Estimates, from a fitted model

# ML-estimated work function [electron-volts]; ML-estimated formation enthalpy [eV/atom]
Tb0.2Lu0.8 = 3.22 -0.11
ZrS0.91Se1.09 = 5.29 -1.6
Si₄C (#8) = 4.75 0.00
MnAsS₃ = 5.37 -0.53
Fe(LaSe₂)₂ = 4.01 -1.7
IrPt₃ = 5.71 0.06
Hf15Ni15Sn8 = 4.14 -0.61
CaMnO₂ = 3.49 -2.7
Ag₄CuSO₆ = 5.89 -0.80
TlBi₀.₃Sb₀.₇Te₂ = 4.77 -0.23
Na8Co2O9 = 4.47 -1.5
SnAlS2 = 4.81 -0.9
Cs₆DyW₃Br₂₁ = 4.41 -1.4
InSe₃ = 5.13 -0.41
LiLaSe2 = 4.31 -2.0
Se₀.₈₇Te₀.₁₃ = 5.01 -0.01